Estimates for ideal, clean interfaces

tungsten carbide (10-10) deposited on LaMg2(100); surrogate r2SCAN+rVV10; work of separation (WoS): 3.3 J/m^2